Machine-learned estimates follow: all values approximate what the named method would give, and none is a calculation or measurement. Some random noise has been added.

The ML-r2SCAN result for the solute segregation energy (energy with the dopant at its preferred interface site less that with it in the semiconductor) of Sn substituting for Si at the TaRu/SiGe (001) interface (remark: an idealized interface) is -1.1 eV.
The short answer is that the ML-r2SCAN work of adhesion (energy per area to part the interface into relaxed surfaces, leaving the impurity where the energy is lower) for NbO (110) (niobium monoxide type) covered first with N at a coverage of 1.58 ML and then with Bi (0001) (remark: not checked against measurements) is about 0.38 J m⁻².
The predicted interstitial trapping energy for an extra H atom between lattice sites bound to a vacancy decorated with two Ga on adjacent substitutional sites in diamond-cubic Ge (Fd-3m) (remark: all defects neutral), using ML-HSE06, is 2.13 eV.
For Be replacing Si neighboring an O-site vacancy in tetragonal ZrSiO4 (I4_1/amd, No. 141), we find the ML-HSE06 pairing energy (energy released on pairing) for neutral pair from neutral constituents to be 6.2 eV.
Modelling the Ba-Ti pair (Ba_Si–Ti_Si) in Si with ML-HSE06, one finds that the pairing energy (neutral defects, energy cost of separating the pair) is 2.45 eV.
For a Cu interstitial complexed with a Pd substitutional on Si in sinoite (N2OSi2), the ML-HSE06 binding energy (positive if they attract) (between neutral defects) is 5.6 eV.
Method: ML-HSE06; property: pair binding energy for neutral defects (energy cost of separating the pair); structure: the Mn–Mn complex (Mn_i–Mn_Si) in zinc-blende Si0.5Ge0.5 (long-range-ordered alloy); value: about 2.4 eV.
The ML-r2SCAN data give the separation energy per unit area (after relaxation, impurity kept on the side that minimizes the energy) for the interface between In (101) and ZnO (11-20) (wurtzite type) containing 2/3 ML of S (remark: not checked against measurements) as 0.98 J m⁻².
The interfacial work of separation for the Zn (0001)-on-Ti-terminated Ti₂AlC (0001) (211 MAX type) interface carrying an amount of F equivalent to 0.78 ML (remark: this method has passed no lab check, and failed one on pairs that react), according to ML-r2SCAN+rVV10, is 0.5 J m⁻².
The ML-r2SCAN+rVV10 work of separation for a layer of Ag (001) on a substrate of Ta-terminated Ta₂AlC (0001) (211 MAX type) with a sheet density of 9.2e14 N atoms per cm² sandwiched between them (remark: this method has passed no lab check, and failed one on pairs that react) is 1.46 J m⁻².
If ML-HSE06 is used for the dopant-decorated vacancy Sb2GaV in α-Ge (remark: all defects neutral), the resulting total binding energy is 3.7 eV.
Evaluating the binding energy E_b (neutral defects, energy cost of separating the pair) for the H(O)-H(O) associate in wurtzite ZnO with ML-HSE06 gives -0.2 eV.
Modelling the Na_i defect at the Ca₂In/Ge (110) interface (remark: an idealized interface) with ML-r2SCAN, one finds that the bulk-to-interface transfer energy (dopant energy at the best interface site minus that in the semiconductor) is about -0.1 eV.
Evaluating the relaxed work of separation (impurity left on the energetically preferred surface) for Na (110) in contact with TaN (001) (rock salt structure) across an interface containing Al at a dose of 1.1e15 cm^-2 (remark: this method has passed no lab check, and failed one on pairs that react) with ML-r2SCAN+rVV10 gives about 1.24 J m⁻².
Entry for an interface between EuSi₂ and SiGe (001) containing one vanadium atom in an interstitial position (remark: an idealized interface): ML-r2SCAN segregation energy = -2.4 eV.
